A fitted model's guesses for possibly hypothetical materials (not simulated directly)

When magnesium nickel oxide (MgNiO2) (Pnnm) is calculated with ML-PBEsol+U (remark: without LO-TO splitting), the highest zone-center phonon frequency is 549 cm⁻¹.